Machine-learning estimates for possibly hypothetical materials

Calculations on the single-layer MoSe2/1T-TaS2 interface with ML-r²SCAN+rVV10 with HSE06 band edges (remark: this method failed a lab check) yield an n-type barrier height of 1.3 eV.
With ML-r²SCAN+rVV10 with HSE06 band edges, we obtain for the single-layer WSi2N4/Cu (111) interface (remark: this method failed a lab check) an n-type barrier height of 1.2 eV.
With ML-r²SCAN+rVV10 with HSE06 band edges, we obtain for the single-layer GaSe/TaS2 interface (remark: this method failed a lab check) an n-type barrier height of 2.5 eV.
With ML-r²SCAN+rVV10 with HSE06 band edges, we obtain for the single-layer SnO/MoSi2 (110) interface (remark: this method failed a lab check) an n-type barrier height of 1.6 eV.